Estimated by a model fitted to DFT

- zinc-blende GaAs (space group F-43m), K on Ga's site next to Mo on Ga's site: estimated DFT-HSE06 (remark: shallow levels aren't counted) charge-state transition level (-/2-) referenced to the VBM 1.27 eV
- 4H-carborundum (space group #186), As on the C site neighboring Si on the C site: surrogate DFT-HSE06 binding energy Eb for Fermi energy at the valence band edge (energy released on pairing) -0.19 eV